Output of a DFT surrogate for real and hypothetical materials (not calculations)

ML-r2SCAN run on Y-Rh-In compound Y4RhIn [Cm] finished: absorption cross section per unit volume of a small sphere in water from 400 to 700 nm = 18.6 μm²/μm³
ML-r2SCAN run on Sr7La2Y7Ge2P7Pt15 [P4mm] finished: absorption cross section per unit volume of a small sphere in water from 400 to 700 nm = 16.3 μm²/μm³